Estimates for ideal, clean interfaces

compound; theory; remark; result
FePd (101) on TiSb2 (101); ML-estimated r2SCAN+rVV10; -; interface separation energy 2.44 J m-2
Rh (111) on monoclinic MoO2 (10-1); ML-estimated r2SCAN+rVV10; -; interface separation energy 2.32 J m-2
W2C (101) with a Ce (111) overlayer; ML-estimated r2SCAN+rVV10; this method has passed no lab check, and failed one on pairs that react; work of interfacial separation per unit area 3.98 J m-2
LaGa2 (10-12) on KCl (100); ML-estimated r2SCAN+rVV10; this method failed a lab check: work of separation; interface separation energy 0.48 J m-2